Neural-network predictions for possibly hypothetical materials (not first-principles results)

Zn12GaCeTi4S7N11 (space group Pc), (010) surface | ML-RPBE | RPBE-calculated carbon adsorption energy ΔE_C* 3.82 eV
Co3 Mn1 Mo1 Zr1 (space group Imm2), (103) face | ML-r2SCAN meta-GGA | ΔE_ads(COOH) at the r²SCAN level -2.46 eV
Al1 Si1 Ti1 (space group Fdd2), (010) face | ML-r2SCAN meta-GGA | ΔE_ads(CO) at the r²SCAN level -2.03 eV
Li1 Sm2 Te5 Y1 (space group C2/c), (111) face | an ML model of the study of adsorption in HSE06+D4 (starting from r2SCAN's structures) | adsorption energy ΔE_O calculated with HSE06+D4 0.35 eV
Ag2 Cd1 S4 Si1 (space group C2/m), (100) face | an ML model of the study of adsorption in HSE06 (starting from r2SCAN's structures) | CO adsorption energy (HSE06) -0.13 eV
Cr3 Pd1 Si1 (space group P2₁3), (110) face | ML-r2SCAN meta-GGA | ΔE_ads(CO) at the r²SCAN level -2.10 eV
Bi1 Hf1 P1 Zr1 (space group P6̄m2), (202̄3) face | ML-RPBE | RPBE-calculated hydrogen adsorption energy ΔE_H* -0.84 eV
VRu2B (space group P63/mmc), (30-31) surface | an ML model of the study of adsorption in HSE06 (starting from r2SCAN+rVV10's structures) | CO adsorption energy (HSE06) -2.29 eV
bcc Ta, (310) face | ML-r2SCAN meta-GGA | E_ads(O) from r2SCAN -2.88 eV
Hf5 Mg1 Pd6 (space group Immm), (110) face | ML-RPBE | RPBE-calculated adsorption energy E_ads for OH -1.87 eV
Au1 Ga1 Ge1 Ni8 Si4 Sn1 (space group I4̄m2), (101) face | ML-RPBE | RPBE-calculated chlorine adsorption energy ΔE_Cl* -0.91 eV
O5 Si1 Y2 (space group C2/c), (101̄) face | ML-RPBE | RPBE-calculated hydrogen adsorption energy ΔE_H* 1.58 eV